Properties predicted by machine learning for possibly hypothetical materials

[ML-r²SCAN] Pt8Ag intermetallic [P-31m], point defect V_Ag⁰, silver chemical potential at its upper limit: defect formation energy = 0.82 eV
[ML-r²SCAN+rVV10] zirconium platinum silicide (ZrPtSi) [F-43m]: mean lattice thermal conductivity with one isotope of each element at 300 K by the Boltzmann equation in r2SCAN = 21.4 W/(m K)
[ML-r²SCAN+rVV10] 1L GaS supported on Ca2N: unrelaxed work of separation = 1.38 J/m²
[ML-HSE06+SOC] Zn0.125Cd0.875S0.1875Se0.5Te0.3125/Cd0.6875Zn0.3125Te heterojunction on CdTe(001) (remark: this method failed a lab check): hole barrier from the first layer into the second = -0.22 eV
[ML-r²SCAN+rVV10] Ga(010)/RuB2(210) interface (remark: this method failed a lab check): work of separation = 2.52 J/m²
[ML-r²SCAN] InZn15 intermetallic [P3m1]: shear modulus = 29.8 GPa
[ML-r²SCAN+rVV10] amorphous Si33.6B4.6O37.1N24.7 (remark: a learned potential made the glass): density = 2.52 g/cm³
[ML-r²SCAN with HSE06 band edges] Li4PbO4 [P-1], Cl on O's site, in the growth that favours it most (remark: further charges may be stable): formation energy with Fermi level in mid gap = 1.13 eV